Estimates from a network trained on simulations for known or invented materials (not simulated directly)

- In0.4375Ga0.5625P/In0.1875Al0.8125As0.5625Sb0.4375 on GaAs(110): ML-HSE06+SOC (remark: this method failed a lab check) hole barrier from the first layer into the second -0.84 eV
- In₀.₁₂₅Al₀.₆₈₇₅Ga₀.₁₈₇₅As₀.₈₇₅P₀.₁₂₅/ZnSe interface on a (001) GaAs substrate: ML-HSE06+SOC (remark: this method failed a lab check) hole barrier from the first layer into the second 0.58 eV
- InGaN (In fraction 0.125)/AlGaN (Al fraction 0.625) interface on a (101̄0) Al₀.₁₈₇₅Ga₀.₈₁₂₅N substrate: ML-HSE06+SOC (remark: this method failed a lab check) hole barrier from the first layer into the second 0.59 eV
- AlP/In₀.₅Al₀.₅As₀.₀₆₂₅P₀.₉₃₇₅ interface on a (001) InP substrate: ML-HSE06+SOC (remark: this method failed a lab check) hole barrier from the first layer into the second -0.06 eV
- InAlP (In fraction 0.625)/Al₀.₇₅Ga₀.₂₅As₀.₃₇₅Sb₀.₆₂₅ interface on a (001) InP substrate: ML-HSE06+SOC (remark: this method failed a lab check) hole barrier from the first layer into the second -0.75 eV
- InAlAs (In fraction 0.4375)/AlSb interface on a (110) In₀.₈₁₂₅Ga₀.₁₈₇₅As substrate: ML-HSE06+SOC (remark: this method failed a lab check) hole barrier from the first layer into the second -0.61 eV
- AlAsSb (Sb fraction 0.1875)/AlGaAs (Al fraction 0.8125) interface on a (001) GaAs substrate: ML-HSE06+SOC (remark: this method failed a lab check) hole barrier from the first layer into the second 0.30 eV
- In₀.₃₇₅Ga₀.₆₂₅As₀.₅Sb₀.₅/In₀.₁₈₇₅Al₀.₈₁₂₅As₀.₃₇₅Sb₀.₆₂₅ interface on a (001) Al₀.₄₃₇₅Ga₀.₅₆₂₅Sb substrate: ML-HSE06+SOC (remark: this method failed a lab check) hole barrier from the first layer into the second 0.30 eV
- In₀.₅₆₂₅Al₀.₄₃₇₅As₀.₇₅Sb₀.₂₅/InGaP (In fraction 0.375) interface on a (001) InP substrate: ML-HSE06+SOC (remark: this method failed a lab check) hole barrier from the first layer into the second 0.35 eV
- Al₀.₁₂₅Ga₀.₈₇₅P₀.₆₂₅Sb₀.₃₇₅/Al₀.₆₈₇₅Ga₀.₃₁₂₅As₀.₅₆₂₅P₀.₄₃₇₅ interface on a (110) GaAs substrate: ML-HSE06+SOC (remark: this method failed a lab check) hole barrier from the first layer into the second 0.75 eV
- Hg₀.₂₅Zn₀.₇₅Se₀.₆₂₅Te₀.₃₇₅/MgSTe (Te fraction 0.4375) interface on a (001) GaSb substrate: ML-HSE06+SOC (remark: this method failed a lab check) hole barrier from the first layer into the second 0.67 eV
- InAlAs (In fraction 0.4375)/Hg₀.₂₅Zn₀.₁₈₇₅Mg₀.₅₆₂₅S interface on a (001) GaP substrate: ML-HSE06+SOC (remark: this method failed a lab check) hole barrier from the first layer into the second 1.63 eV